C20H20O6 (space group P-1)
functional: ML-r2SCAN+U
electron effective mass: 6 m_e

Ba3PO2N2F (space group C2/c), (11-3) slab, from the bulk band edges
functional: ML-r2SCAN
ionization potential: 2.9 eV

arsenic pentaselenide (As2Se5) (space group C2/m), temp. 300 K
functional: ML-r2SCAN+rVV10
isotopically pure lattice thermal conductivity: 1.2 W/(m K)

NbSi2/AlGaSb2(001) interface
functional: ML-r2SCAN with HSE06 band edges
remark: this method failed a lab check
electron barrier: 0.5 eV

Ba2Sr3As4 (space group P2_1/c), C_{As} defect
functional: ML-r2SCAN+rVV10 with HSE06 band edges
remark: further charges may be stable
transition level above valence band (0/-1): 1.0 eV

Pt3Sr on amorphous ZrO2
functional: ML-r2SCAN
remark: a learned potential made the glass; this method failed a lab check
effective work function: 4.0 eV

RbMgInF6 (space group Imma)
functional: ML-r2SCAN
bulk modulus: 55 GPa

Y6TiGa (space group P-3m1), (10-12) slab
functional: ML-r2SCAN
work function: 3.2 eV

Cu3B4O9 (space group Cmm2)
functional: ML-r2SCAN
electron effective mass: 13 m_e

Zr0.56Hf0.3Ti0.14O2 glass
functional: ML-r2SCAN
remark: a learned potential made the glass
static dielectric constant: 23

KSbZrTe3 (space group Cmcm)
functional: ML-HSE06
predicted band gap: 0.0 eV

LiBiO2 (space group P4/nmm)
functional: ML-HSE06
predicted band gap: 1.5 eV

iridium (Ir) (space group Fm-3m), dilute solid solution of scandium
functional: ML-r2SCAN
heat of solution from its element: -2.4 eV

LaAgSe2 (space group P2_1/c), (010) slab
functional: ML-r2SCAN+rVV10
ionization potential: 5.4 eV

double-layer NbTe2
functional: ML-r2SCAN+rVV10
remark: this method failed a lab check
work of separation: 0.45 J/m²

CuPd(110)/Li2O(110) stack
functional: ML-r2SCAN+rVV10 with HSE06 band edges
electron barrier: 4.0 eV

LiAlSi2As4 (space group P-42c), (100) slab
functional: an ML model of the study of adsorption in HSE06+D4 (starting from r2SCAN's structures)
adsorption energy of H by HSE06+D4: -0.4 eV

amorphous Si70P25Cu5 oxide
functional: ML-r2SCAN+rVV10
remark: a learned potential made the glass
Young's modulus: 61 GPa

KNaMg2P2 (space group P4mm), interstitial Na
functional: ML-r2SCAN with HSE06 band edges
remark: further charges may be stable
transition level above valence band (+1/0): 2.3 eV

Mg3AlN (space group Pm-3m)
functional: ML-r2SCAN
shear modulus: 53 GPa

Hf5MnAlCu2Se8 (space group P-3m1), (10-11) surface
functional: ML-r2SCAN
work function: 4.2 eV

ZrNH (space group P2_1/m)
functional: ML-r2SCAN
static dielectric constant: 23

LaNi2B28 (space group P1)
functional: ML-HSE06
predicted band gap: 0.4 eV

SrMg2N2 (space group P-3m1), Ag_{Mg} defect
functional: ML-r2SCAN with HSE06 band edges
remark: further charges may be stable
transition level above valence band (+1/0): 0.5 eV

InBi6FeGe4P18 (space group P-3m1)
functional: ML-r2SCAN+rVV10
predicted band gap: 0.0 eV

Nb8InSb (space group P4/m), (120) slab
functional: ML-r2SCAN
work function: 3.9 eV

Ba2LaLuGa2O8 (space group P2_1), (001) slab
functional: ML-r2SCAN
ionization potential: 4.9 eV

BaRhAgIn2 (space group P4/nmm)
functional: ML-r2SCAN+rVV10
predicted band gap: 0.0 eV

Cu2In2SeS3 (space group C2)
functional: ML-HSE06 with spin-orbit coupling where it matters, averaged at 300 K, over all directions
mean hole mass in HSE06: 0.8 mₑ

Si0.47N0.32H0.17C0.04 glass (ρ = 2.283 g/cm³)
functional: ML-r2SCAN+rVV10
remark: a learned potential made the glass
Young's modulus: 125 GPa

a-SiO2/(Pm,C)Ox/a-HfO2 (Pm:C = 75:25 in the interlayer)
functional: ML-r2SCAN
remark: a learned potential made the glass; this method failed a lab check; the HfO2 is largely crystalline
threshold shift: -0.51 V

chalcopyrite GaAlP2, Si_{Al} defect
functional: ML-HSE06
remark: further charges may be stable
transition level above valence band (+1/0): 2.3 eV